Learned estimates of DFT results

[ML-r2SCAN] natroxalate (NaCO2): electron effective mass = 4 electron masses
[ML-r2SCAN] amorphous In67Ge33 oxide (remark: a learned potential made the glass): static dielectric constant = 14
[ML-HSE06] KMn(PO4)2 (P312, No. 149): predicted band gap = 0.0 eV
[ML-r²SCAN+rVV10 with HSE06 band edges] Pt3Sn(111) bonded to matlockite-structured lanthanum oxychloride (001): electron barrier = 2.5 eV
[ML-r²SCAN+rVV10 with HSE06 band edges] Pa-3 palladium diarsenide (100) contact on Pnnm iron diphosphide (101) (remark: this method failed a lab check): electron barrier = 0.8 eV
[ML-r2SCAN] silicon(111) with a TaNi2 overlayer, with interfacial Hf: interface energy = -0.2 J/m²
[ML-HSE06] LaGeBO5 (P3121), O vacancy (remark: further charges may be stable): transition level above valence band (0/-1) = 5.2 eV
[ML-r²SCAN+rVV10] BaNb2Ni2(0 0 1) slab (I4/mmm, No. 139): work function = 2.0 eV
[ML-HSE06 with spin–orbit coupling] In0.3125Al0.6875P/In0.4375Ga0.5625P on Ge(001) (remark: this method failed a lab check): hole barrier from the first layer into the second = -0.3 eV
[ML-r²SCAN+rVV10] La5AsSe4 (I4/mmm, No. 139): bulk modulus = 75 GPa
[ML-r²SCAN+D3] amorphous Ge16S5Te79 (remark: a learned potential made the glass): formation energy = 0.1 eV/atom
[an ML model of a learned potential] amorphous Ta64Si36 oxynitride with 5% N: density = 5.2 g/cm³
[ML-HSE06] Bi4Ge3O12 (I-43d), Ta on Bi's site (remark: further charges may be stable): transition level above valence band (0/-1) = 4.0 eV
[an ML model of a learned potential] amorphous Si59Al32Y9 oxynitride with 37% N: density = 3.0 g/cm³
[ML-r²SCAN+rVV10 with HSE06 band edges] Pt3Sn(111) on LiGaO2(100) (β-NaFeO2 structure): electron barrier = 2.3 eV
[an ML model of a dielectric-dependent hybrid with spin–orbit coupling] PbHf0.25Ti0.75O3/calcium titanate heterojunction grown on AgSbO3(001) (remark: this method failed a lab check): electron barrier from the first layer into the second = 0.3 eV
[ML-r²SCAN+rVV10] a-Si45Te31As24 (remark: a learned potential made the glass): formation energy = 0.1 eV/atom
[ML-r2SCAN] fcc Cu, isolated Al solute atom: heat of solution from its element = -0.8 eV
[ML-r²SCAN+rVV10] Si4Ge2Rh3S15 (P3_121, No. 152): predicted band gap = 0.0 eV
[ML-r2SCAN] SrMgCu2Ga2 (P-3m1, No. 164): shear modulus = 39 GPa
[ML-PBEsol] GaIr3 (Pm-3m, No. 221): phonon-limited resistivity at 300 K = 30 μΩ cm
[ML-r2SCAN] KZnN(11-22) slab (P6_3/mmc, No. 194): ionization energy = 2.2 eV
[ML-r2SCAN] Rb3NpO4(OH)2·3H2O (C2/c, No. 15) (remark: without LO-TO splitting): highest zone-center phonon = 3697 cm⁻¹
[ML-r²SCAN+rVV10] (CO2)(SeO2F2) (Cmm2, No. 35), (0 1 0) facet: ionization energy = 8.6 eV